Machine-learning estimates, not calculations

{"formula": "SnO2-ended BaSnO3(001)–Sb(0001) interface", "xc": "ML-r2SCAN+rVV10", "remark": "this method failed a lab check: a work of adhesion's change between two substrates", "work of separation [J/m²]": 0.61}
{"formula": "Al-ended AlB2(0001)–Ca(111) interface", "xc": "ML-r2SCAN+rVV10", "remark": "this method has passed no lab check, and failed one on pairs that react", "work of separation [J/m²]": 1.53}
{"formula": "rhombohedral Ga2O3(01-12) deposited on LaNbO4(110)", "xc": "ML-r2SCAN+rVV10", "work of separation [J/m²]": 1.29}
{"formula": "Ni2Si(001) deposited on VTc(111)", "xc": "ML-r2SCAN+rVV10", "work of separation [J/m²]": 4.95}
{"formula": "Ir(110) deposited on Ti3B4(001)", "xc": "ML-r2SCAN+rVV10", "work of separation [J/m²]": 5.61}
{"formula": "Ti2AlN(0001) deposited on TbN(100)", "xc": "ML-r2SCAN+rVV10", "remark": "this method failed a lab check: work of separation", "work of separation [J/m²]": 3.54}
{"formula": "Sn(110) deposited on FeSn(20-21)", "xc": "ML-r2SCAN+rVV10", "work of separation [J/m²]": 1.79}
{"formula": "Bi4Se3(0001) deposited on Al(100)", "xc": "ML-r2SCAN+rVV10", "work of separation [J/m²]": 0.64}
{"formula": "Al2SiO5(101)–Cu(001) interface", "xc": "ML-r2SCAN+rVV10", "remark": "this method failed a lab check: a work of adhesion's change between two substrates", "work of separation [J/m²]": 0.85}
{"formula": "Imma Zn2SnO4(100) [spinel (110)] on F-43m TmNiSb(110)", "xc": "ML-r2SCAN+rVV10", "work of separation [J/m²]": 2.4}
{"formula": "Bi2GeO5(100) deposited on CaZnF4(001)", "xc": "ML-r2SCAN+rVV10", "work of separation [J/m²]": 1.67}
{"formula": "K2Se(111) deposited on AgGaSe2(101)", "xc": "ML-r2SCAN+rVV10", "work of separation [J/m²]": 0.31}
{"formula": "FePt(101) deposited on Cu2GeTe3(121)", "xc": "ML-r2SCAN+rVV10", "work of separation [J/m²]": 1.95}
{"formula": "InGaSb2(001) [zincblende (100)] deposited on CdTe(110)", "xc": "ML-r2SCAN+rVV10", "work of separation [J/m²]": 0.5}
{"formula": "MoP(10-10) deposited on AgAlS2(110)", "xc": "ML-r2SCAN+rVV10", "remark": "this method failed a lab check: work of separation", "work of separation [J/m²]": 0.93}
{"formula": "SrSi6N8(010) deposited on KNO3(11-20)", "xc": "ML-r2SCAN+rVV10", "work of separation [J/m²]": 0.94}
{"formula": "HfGe2(021) deposited on TaB(111)", "xc": "ML-r2SCAN+rVV10", "work of separation [J/m²]": 2.86}
{"formula": "Sc2C(0001) deposited on rhombohedral CuAlO2(11-20)", "xc": "ML-r2SCAN+rVV10", "remark": "this method failed a lab check: work of separation", "work of separation [J/m²]": 2.18}
{"formula": "P63/mmc Zr(10-10) on P63/mmc La(0001)", "xc": "ML-r2SCAN+rVV10", "work of separation [J/m²]": 2.56}
{"formula": "ZrC(001)–Zr(0001) interface", "xc": "ML-r2SCAN+rVV10", "remark": "this method has passed no lab check, and failed one on pairs that react", "work of separation [J/m²]": 3.04}
{"formula": "Tl(10-10) deposited on SrSnO3(010)", "xc": "ML-r2SCAN+rVV10", "remark": "this method failed a lab check: work of separation", "work of separation [J/m²]": 0.93}
{"formula": "monoclinic HfO2(10-1) deposited on TmOI(001)", "xc": "ML-r2SCAN+rVV10", "work of separation [J/m²]": 0.27}
{"formula": "GdVO4(110) deposited on YAlO3(110)", "xc": "ML-r2SCAN+rVV10", "work of separation [J/m²]": 1.63}
{"formula": "Hf2N2S(01-11) deposited on BaO2(110)", "xc": "ML-r2SCAN+rVV10", "work of separation [J/m²]": 0.59}
{"formula": "TaO2(100) deposited on Cs2P3(001)", "xc": "ML-r2SCAN+rVV10", "remark": "this method failed a lab check: work of separation", "work of separation [J/m²]": 0.41}
{"formula": "Au(100) deposited on B13C2(01-12)", "xc": "ML-r2SCAN+rVV10", "work of separation [J/m²]": 2.85}
{"formula": "Ta6S(001) deposited on CaPtO3(110)", "xc": "ML-r2SCAN+rVV10", "remark": "this method failed a lab check: work of separation", "work of separation [J/m²]": 5.78}
{"formula": "Co2AlSi2(01-11) deposited on KNiF3(100)", "xc": "ML-r2SCAN+rVV10", "remark": "this method failed a lab check: work of separation", "work of separation [J/m²]": 1.02}
{"formula": "NbP(001) deposited on RhTe(10-10)", "xc": "ML-r2SCAN+rVV10", "work of separation [J/m²]": 2.67}
{"formula": "Bi3Se4(0001) deposited on SnO2(101)", "xc": "ML-r2SCAN+rVV10", "remark": "this method failed a lab check: work of separation", "work of separation [J/m²]": 0.62}
{"formula": "Hf2S(0001) deposited on BaZrO3(100)", "xc": "ML-r2SCAN+rVV10", "remark": "this method failed a lab check: work of separation", "work of separation [J/m²]": 2.15}
{"formula": "Bi4Se3(0001) deposited on Ir3Si(001)", "xc": "ML-r2SCAN+rVV10", "work of separation [J/m²]": 2.19}